Estimated by a model fitted to DFT

## hexagonal manganese antimonide (10-10) with a cubic Ta3Al2C(100) overlayer
ML-predicted r2SCAN+rVV10 results
separation work: 2.48 J m-2

## rock-salt holmium arsenide (100) with a tetragonal ditantalum silicide (101) overlayer
ML-predicted r2SCAN+rVV10 results
separation work: 2.09 J m-2

## Cmcm VB(111) on I-42d AgAlS2(110)
ML-predicted r2SCAN+rVV10 results
remark: this method failed a lab check: work of separation
separation work: 1.5 J m-2

## CrB-type tantalum monoboride (010) with a rhombohedral molybdenum diboride (10-11) overlayer
ML-predicted r2SCAN+rVV10 results
separation work: 5.24 J m-2

## hexagonal Nb4AlC3(0001) with a rhombohedral PdCoO2(01-12) overlayer
ML-predicted r2SCAN+rVV10 results
separation work: 3.86 J m-2

## B2 TiRe(110) with a hexagonal cobalt(10-10) overlayer
ML-predicted r2SCAN+rVV10 results
separation work: 4.78 J m-2

## half-Heusler lithium zinc nitride (110) with a tetragonal silver hexafluorotantalate (001) overlayer
ML-predicted r2SCAN+rVV10 results
separation work: 1.13 J m-2

## Cmcm Pd3S(111) on I4/mmm Ba3In2O6(001)
ML-predicted r2SCAN+rVV10 results
remark: this method failed a lab check: work of separation
separation work: 1.24 J m-2

## Pm-3m ScRh3(111) on P42/mnm ZnF2(101)
ML-predicted r2SCAN+rVV10 results
remark: this method failed a lab check: work of separation
separation work: 1.4 J m-2

## rhombohedral Sr3P2O8(0001) with a hexagonal molybdenum ditelluride (0001) overlayer
ML-predicted r2SCAN+rVV10 results
separation work: 0.3 J m-2

## P63/mmc MnTe(10-10) on Pm-3m LaAlO3(110)
ML-predicted r2SCAN+rVV10 results
separation work: 0.47 J m-2

## cubic sodium fluoride (100) with a tetragonal barium hydride iodide (001) overlayer
ML-predicted r2SCAN+rVV10 results
separation work: 0.16 J m-2

## cubic Mo3Ga(100) with a tetragonal VNi3(001) overlayer
ML-predicted r2SCAN+rVV10 results
separation work: 5.28 J m-2

## hexagonal niobium gallium carbide (0001) with a L12 ThRh3(111) overlayer
ML-predicted r2SCAN+rVV10 results
separation work: 4.61 J m-2

## L10 NbIr(100) with a monoclinic tantalum ditelluride (20-1) overlayer
ML-predicted r2SCAN+rVV10 results
separation work: 1.87 J m-2

## P4/mmm TaRu(101) on Fm-3m KH(110)
ML-predicted r2SCAN+rVV10 results
remark: this method failed a lab check: work of separation
separation work: 1.26 J m-2